Estimated by a model fitted to DFT

When a MoS2(0001) [P63/mmc]/La2Si2O7(011) [P21/c] junction is calculated with surrogate r²SCAN+rVV10, the work of separation is 0.33 J/m².
When a CoSn2(110) [I4/mcm]/Cs2P3(111) [Fmmm] junction is calculated with surrogate r²SCAN+rVV10 (remark: this method failed a lab check: work of separation), the work of separation is 0.46 J/m².
When Fm-3m KI(100) on P21/m ZrS3(001) is calculated with surrogate r²SCAN+rVV10, the work of separation is 0.25 J/m².
When a Cu3Al(021) [Pmmn]/ZnO(10-10) [P63mc] junction is calculated with surrogate r²SCAN+rVV10 (remark: this method failed a lab check: work of separation), the work of separation is 1.78 J/m².
When the MoN-terminated δ-MoN-type MoN(11−20)/Sr(111) interface is calculated with surrogate r²SCAN+rVV10 (remark: this method has passed no lab check, and failed one on pairs that react), the work of separation is 1.98 J/m².
When the olivine-type BeAl2O4(101)/Pt3Sn(111) interface is calculated with surrogate r²SCAN+rVV10 (remark: this method failed a lab check: a work of adhesion's change between two substrates), the work of separation is 1.31 J/m².
We ran surrogate r²SCAN+rVV10 on an Au(111) [Fm-3m]/Pd3Te2(021) [Cmcm] junction and found that its work of separation is 1.82 J/m².
When a Ti3AlC(111) [Pm-3m]/Ca3VN3(010) [Cmcm] junction is calculated with surrogate r²SCAN+rVV10 (remark: this method failed a lab check: work of separation), the work of separation is 1.85 J/m².
We ran surrogate r²SCAN+rVV10 on a Ga2O3(100) [C2/m]/SiS2(100) [Ibam] junction and found that its work of separation is 0.2 J/m².
When a HgIn(10-14) [R-3m]/V2O5(001) [P21/m] junction is calculated with surrogate r²SCAN+rVV10 (remark: this method failed a lab check: work of separation), the work of separation is 1.04 J/m².
When a HfMo2(111) [Fd-3m]/Hf(0001) [P63/mmc] junction is calculated with surrogate r²SCAN+rVV10, the work of separation is 5.8 J/m².
We ran surrogate r²SCAN+rVV10 on an Ir3Si(101) [I4/mcm]/Mg2Sn(110) [Fm-3m] junction (remark: this method failed a lab check: work of separation) and found that its work of separation is 2.86 J/m².
When P63/mmc Ru(0001) on F-43m CdS(111)B is calculated with surrogate r²SCAN+rVV10 (remark: this method failed a lab check: work of separation), the work of separation is 2.69 J/m².
We ran surrogate r²SCAN+rVV10 on a Hf(0001) [P63/mmc]/Cr5B3(001) [I4/mcm] junction and found that its work of separation is 5.18 J/m².
We ran surrogate r²SCAN+rVV10 on the rhombohedral perovskite-type LaAlO3(10−14)/Al(111) interface (remark: this method failed a lab check: a work of adhesion's change between two substrates) and found that its work of separation is 1.25 J/m².
When a TiAlN2(110) [P4/mmm] [rock salt (100)]/Ba2BiSbO6(10-14) [R-3] junction is calculated with surrogate r²SCAN+rVV10 (remark: this method failed a lab check: work of separation), the work of separation is 1.79 J/m².
When Fm-3m LiBr(110) on R3m MoS2(0001) is calculated with surrogate r²SCAN+rVV10, the work of separation is 0.21 J/m².
We ran surrogate r²SCAN+rVV10 on an YbSi2(10-11) [P6/mmm]/Pd5B2(201) [C2/c] junction and found that its work of separation is 2.75 J/m².
We ran surrogate r²SCAN+rVV10 on a MgTe2(110) [Pa-3]/HfO2(110) [Pca21] junction and found that its work of separation is 1.17 J/m².
We ran surrogate r²SCAN+rVV10 on an AlInAs2(112) [P-4m2] [zincblende (110)]/BaZnF4(010) [Cmc21] junction and found that its work of separation is 0.79 J/m².
We ran surrogate r²SCAN+rVV10 on a LaRh(001) [Cmcm]/PbI2(0001) [P63mc] [4H polytype] junction (remark: this method failed a lab check: work of separation) and found that its work of separation is 0.92 J/m².
We ran surrogate r²SCAN+rVV10 on a Ni(110) [Fm-3m]/In(101) [I4/mmm] junction and found that its work of separation is 3.02 J/m².
We ran surrogate r²SCAN+rVV10 on a Cs2HgO2(110) [I4/mmm]/ScAlN2(100) [Pmc21] [wurtzite (11-20)] junction and found that its work of separation is 1.45 J/m².
When a BaAu2P4(001) [Fddd]/HfSiO4(101) [I41/amd] junction is calculated with surrogate r²SCAN+rVV10, the work of separation is 0.97 J/m².